Q: What does ML-HSE06 + spin-orbit coupling give for the Al0.875Ga0.125As0.0625Sb0.9375/In0.0625Al0.25Ga0.6875As0.1875Sb0.8125 interface (substrate: AlAs0.5Sb0.5(110)) (remark: this method failed a lab check)?
A: The hole barrier from the first layer into the second is -0.18 eV.

Task: estimate the ML-r2SCAN+rVV10 with HSE06 band edges result for a monoclinic XeF4 (11-1)/hexagonal WSe2 (0001) heterostructure, lattice match 2.
Answer: valence offset (film less substrate) -4.22 eV

Task: estimate the ML-r2SCAN+rVV10 result for CuPH7C7Cl2O (space group P2_1/m).
Answer: mean electron effective mass 14.2 m_e

Task: estimate the ML-r2SCAN+rVV10 result for the NiAl (110)/monolayer SnSe contact.
Answer: unrelaxed work of separation 1.24 J/m²

Q: What does ML-r2SCAN and r2SCAN+rVV10 give for TiS2 (space group R-3m)?
A: The electronic permittivity is 13.6.

Q: What does ML-r2SCAN+rVV10 give for the orthorhombic ScAlN2 (100) [wurtzite (11-20)]/cubic BP (110) interface (remark: this method failed a lab check)?
A: The work of separation is 2.02 J/m².

Task: estimate the ML-r2SCAN with HSE06 band edges result for a H interstitial in Ge (space group Pnnm) (in the growth that favours it most) (remark: further charges may be stable).
Answer: formation energy with Fermi level in mid gap 1.90 eV

Task: estimate the ML-DFT (r2SCAN) result for ScPtNbO6 (space group P4_2nm) (at 300 K).
Answer: isotopically pure lattice thermal conductivity 12.4 W/(m K)

Task: estimate the ML-DFT (r2SCAN) result for Te and S on each other's sites in Ti8STe2 (space group C2/m) (charge: 0).
Answer: energy to exchange two nearby atoms 0.66 eV

Task: estimate the ML-DFT (r2SCAN) result for the amorphous SiO2/HfO2 interface modified by an oxide layer of 75 at.% Pb and 25 at.% Al on a cation basis (remark: a learned potential made the glass; this method failed a lab check; the HfO2 is largely crystalline).
Answer: threshold shift -0.753 V

Task: estimate the ML-r2SCAN+rVV10 result for the (010) surface of Nd3S2Cl5 (space group Pnma) (remark: 4f levels left out).
Answer: ionization energy 6.97 eV

Task: estimate the ML-DFT (r2SCAN) result for TaPdMn (space group P-6m2).
Answer: formation energy -0.17 eV/atom

Task: estimate the ML-DFT (r2SCAN) result for MnK2PuO5 (space group Cm).
Answer: hole mass 3.8 m_e

Q: What does ML-DFT (r2SCAN) give for Hf2SN (space group P6_3/mmc)?
A: The phonon-limited resistivity at 300 K is 30.6 μΩ cm.

Task: estimate the ML-r2SCAN+rVV10 result for the monoclinic Pt3Si (10-1)/trigonal SiO2 (10-10) interface (remark: this method failed a lab check).
Answer: work of separation 2.48 J/m²

Task: estimate the ML-r2SCAN+rVV10 with HSE06 band edges result for the NaTaO3 (010)/W (110) interface.
Answer: electron barrier 0.11 eV

Q: What does ML-r2SCAN+rVV10 give for a neutral Te monovacancy in Sn4TeSe3 (space group Pmn2_1) (Te-rich)?
A: The formation energy is 2.03 eV.

Task: estimate the ML-hybrid DFT (HSE06) result for the (211) surface of CuBS2 (space group I-42d) (from the bulk band edges).
Answer: ionization energy 6.05 eV

Task: estimate the ML-DFT (r2SCAN) result for the Cr3Ga–InAlAs2 (110) interface.
Answer: interface energy 1.65 J/m²

Task: estimate the ML-DFT (r2SCAN) result for NaNpN2 (space group C2/m).
Answer: electronic permittivity 7.09

Task: estimate the ML-r2SCAN+rVV10 result for a dilute S solute in Bi (space group R-3m).
Answer: heat of solution from its element 0.30 eV

Task: estimate the ML-r2SCAN+rVV10 result for amorphous Hf74Y18Sc8 oxide (remark: a learned potential made the glass).
Answer: formation energy -3.77 eV/atom

Q: What does ML-hybrid DFT (HSE06) give for SrInCl3 (space group Cmcm)?
A: The estimated band gap is 3.87 eV.

Task: estimate the ML-r2SCAN+rVV10 result for Mg2GeTe4 (space group I-42m).
Answer: shear modulus 11.1 GPa

Task: estimate the ML-r2SCAN+rVV10 with HSE06 band edges result for fcc Cu (100) deposited on C-type Gd2O3 (110) (remark: this method failed a lab check; 4f levels left out).
Answer: electron barrier 2.00 eV

Q: What does ML-r2SCAN+rVV10 on a learned potential's paths give for Se_i migration in KSbTeSe (space group P2_1/m) (path: the easiest)?
A: The migration barrier is 0.37 eV.

Task: estimate the ML-DFT (r2SCAN) result for Ce6PuNpO16 (space group R-3).
Answer: estimated band gap 0.47 eV

Task: estimate the ML-HSEsol result for MgHgZn2Se4 (space group I-42m).
Answer: electronic permittivity 6.16

Task: estimate the ML model of a dielectric-dependent hybrid + spin-orbit coupling result for β-Al0.5In0.25Ga1.25O3/β-Al1.5Ga0.5O3 on β-Ga2O3(−201) (remark: this method failed a lab check).
Answer: hole barrier from the first layer into the second 0.52 eV

Task: estimate the ML model of a learned potential result for amorphous Sb31Ge10Se46S13.
Answer: density 4.66 g/cm³

Task: estimate the ML-r2SCAN+rVV10 result for the tetragonal NbPd3 (112)/tetragonal CaHCl (001) interface (remark: this method failed a lab check).
Answer: work of separation 0.62 J/m²

Q: What does ML-r2SCAN with HSE06's shift give for amorphous Al0.69Hf0.31O1.007N0.432 (remark: a learned potential made the glass; this method failed a lab check)?
A: The estimated Tauc gap is 4.27 eV.